{"formula": "MnPd3Pt3", "sg": "P6/m", "xc": "ML-DFT-r2SCAN", "Drude plasma energy ħΩ_p [eV]": 3.85}
{"formula": "Au2Ag5Cu", "sg": "Pbam", "xc": "ML-DFT-r2SCAN", "Drude plasma energy ħΩ_p [eV]": 7.71}
{"formula": "InNiSm", "sg": "P-62m", "xc": "ML-DFT-r2SCAN", "Drude plasma energy ħΩ_p [eV]": 3.45}
{"formula": "In6NbTi5", "sg": "Immm", "xc": "ML-DFT-r2SCAN", "Drude plasma energy ħΩ_p [eV]": 2.71}
{"formula": "IrNi2Fe2", "sg": "P6_3/mmc", "xc": "ML-DFT-r2SCAN", "Drude plasma energy ħΩ_p [eV]": 4.46}
{"formula": "AlRh4Mg3", "sg": "Im-3m", "xc": "ML-DFT-r2SCAN", "Drude plasma energy ħΩ_p [eV]": 6.31}
{"formula": "LaAgIn5", "sg": "P-4m2", "xc": "ML-DFT-r2SCAN", "Drude plasma energy ħΩ_p [eV]": 4.74}
{"formula": "YMn6Bi4", "sg": "P-6m2", "xc": "ML-DFT-r2SCAN", "Drude plasma energy ħΩ_p [eV]": 2.23}
{"formula": "BaAgGe2", "sg": "Pnma", "xc": "ML-DFT-r2SCAN", "Drude plasma energy ħΩ_p [eV]": 2.75}
{"formula": "Ga8Co3Ru3Pt2", "sg": "P4/mmm", "xc": "ML-DFT-r2SCAN", "Drude plasma energy ħΩ_p [eV]": 4.12}
{"formula": "Ni11Ce", "sg": "I4_1/amd", "xc": "ML-DFT-r2SCAN", "Drude plasma energy ħΩ_p [eV]": 2.87}
{"formula": "FeN4 (iron tetranitride)", "sg": "C2/m", "xc": "ML-DFT-r2SCAN", "Drude plasma energy ħΩ_p [eV]": 1.36}
{"formula": "Hg9TiGe13", "sg": "Cmcm", "xc": "ML-DFT-r2SCAN", "Drude plasma frequency calculated with r2SCAN [eV]": 2.50}
{"formula": "ErSi (erbium monosilicide)", "sg": "Cmcm", "xc": "ML-DFT-r2SCAN", "Drude plasma energy ħΩ_p [eV]": 4.06}
{"formula": "RuTi6Te2", "sg": "P-62m", "xc": "ML-DFT-r2SCAN", "Drude plasma energy ħΩ_p [eV]": 2.64}
{"formula": "PdInScBa2", "sg": "P4/mmm", "xc": "ML-DFT-r2SCAN", "Drude plasma energy ħΩ_p [eV]": 2.52}
{"formula": "FeNiO3", "sg": "R-3", "xc": "ML-DFT-r2SCAN", "Drude plasma energy ħΩ_p [eV]": 1.51}
{"formula": "Y8Rh5Pt", "sg": "I-4", "xc": "ML-DFT-r2SCAN", "Drude plasma energy ħΩ_p [eV]": 2.34}
{"formula": "Ga16Cr3Y4", "sg": "C2/m", "xc": "ML-DFT-r2SCAN", "Drude plasma energy ħΩ_p [eV]": 2.21}
{"formula": "Ga2YLa2", "sg": "P2_1/m", "xc": "ML-DFT-r2SCAN", "Drude plasma energy ħΩ_p [eV]": 1.83}
{"formula": "CuPd14Cr", "sg": "P4/mmm", "xc": "ML-DFT-r2SCAN", "Drude plasma energy ħΩ_p [eV]": 4.68}
{"formula": "CaGa2P2", "sg": "R-3m", "xc": "ML-r2SCAN+rVV10", "Drude plasma energy ħΩ_p [eV]": 0.93}
{"formula": "V6Ga3Ni4Ru3", "sg": "P-6m2", "xc": "ML-r2SCAN, from the Fermi surface", "⟨ω_p⟩ [eV]": 2.02}
{"formula": "Zr2GaSi", "sg": "R-3m", "xc": "ML-DFT-r2SCAN", "Drude plasma energy ħΩ_p [eV]": 4.16}
{"formula": "Y7MgSc7Sb2Rh3", "sg": "P31m", "xc": "ML-DFT-r2SCAN", "Drude plasma energy ħΩ_p [eV]": 1.46}
{"formula": "Ga3RuCo2Sc3", "sg": "P-62m", "xc": "ML-DFT-r2SCAN", "Drude plasma energy ħΩ_p [eV]": 2.53}
{"formula": "Ir5Ag9Li4I6Cl30", "sg": "P-3m1", "xc": "ML-r2SCAN+rVV10", "Drude plasma energy ħΩ_p [eV]": 0.89}
{"formula": "Co7ZnMn2Sc2", "sg": "P4/mmm", "xc": "ML-DFT-r2SCAN", "Drude plasma energy ħΩ_p [eV]": 3.27}
{"formula": "Fe3GaAl9Ba2", "sg": "P4/mbm", "xc": "ML-DFT-r2SCAN", "Drude plasma energy ħΩ_p [eV]": 1.72}
{"formula": "SnPd4La2Ge3", "sg": "P-4m2", "xc": "ML-DFT-r2SCAN", "Drude plasma energy ħΩ_p [eV]": 4.58}
{"formula": "PtCa6Sr2", "sg": "Fm-3m", "xc": "ML-DFT-r2SCAN", "Drude plasma energy ħΩ_p [eV]": 2.92}
{"formula": "Pa5Te2", "sg": "C2/c", "xc": "ML-r2SCAN+rVV10", "Drude plasma energy ħΩ_p [eV]": 2.04}